Machine-learning estimates, not calculations

compound  theory  remark  work of separation [J/m²]
lead titanate (100) [Pm-3m]/calcium sulfide (100) [Fm-3m]  ML-r2SCAN+rVV10  -  1.71
Ti5Se4(110) [I4/m]/CoGa(111) [Pm-3m]  ML-r2SCAN+rVV10  -  2.15
I4/mmm Pt2Si(100) on P42/mmc PtS(110)  ML-r2SCAN+rVV10  this method failed a lab check: work of separation  1.86
palladium(111)/MgB-ended magnesium diboride (10−14) (aluminium diboride structure) stack  ML-r2SCAN+rVV10  this method has passed no lab check, and failed one on pairs that react  3.62
P4/mbm Nb3B2(111) on Pnma Co2Si(101)  ML-r2SCAN+rVV10  -  5.05
F-43m AgI(110) on Amm2 BaTiO3(010)  ML-r2SCAN+rVV10  -  0.41
molybdenum dioxide (001) [P42/mnm]/Ca4Sb2O(001) [I4/mmm]  ML-r2SCAN+rVV10  this method failed a lab check: work of separation  1.65
LaMg3(100) [Fm-3m]/zirconium tritelluride (001) [P21/m]  ML-r2SCAN+rVV10  -  1.6
TaMoN(001) [P4/nmm]/aluminum diboride (0001) [P6/mmm]  ML-r2SCAN+rVV10  -  2.09
SrPd5(10-10) [P6/mmm]/iron carbide (010) [Pnma]  ML-r2SCAN+rVV10  -  4.33
CaMg2As2(10-11) [P-3m1]/strontium nitride iodide (10-14) [R-3m]  ML-r2SCAN+rVV10  -  0.83
FeCo(110) [Pm-3m]/cobalt monogermanide (110) [C2/m]  ML-r2SCAN+rVV10  -  3.82
LaGa2(10-12) [P6/mmm]/tungsten(100) [Im-3m]  ML-r2SCAN+rVV10  -  4
P4/mmm MnGa(001) on P63/mmc Pt2Si3(10-10)  ML-r2SCAN+rVV10  -  3.15
Sr(111) on HfSi(111) (FeB structure)  ML-r2SCAN+rVV10  this method has passed no lab check, and failed one on pairs that react  1.62
Imm2 Cu2GeTe3(010) on I4/mcm CuAl2(211)  ML-r2SCAN+rVV10  -  1.15